Estimated by a model fitted to DFT

SrO(100) on top of Cu₂ZnSnS₄(001) was studied in ML-predicted r²SCAN+rVV10, where its ideal work of separation (W_sep) equals 1.2 J m-2. Within ML-predicted r²SCAN+rVV10, Im-3m Li(110) on Cmcm NiB(010) is found to have an ideal work of separation (W_sep) of 2.4 J m-2. Within ML-predicted r²SCAN+rVV10, the NiAl(110)–cubic perovskite-structured KMgF₃(110) interface (remark: this method failed a lab check: a work of adhesion's change between two substrates) is found to have a separation work of 0.6 J m-2. BaSb₂O₆(112̄0) on top of SnO₂(101) was studied in ML-predicted r²SCAN+rVV10, where its ideal work of separation (W_sep) equals 1.6 J m-2.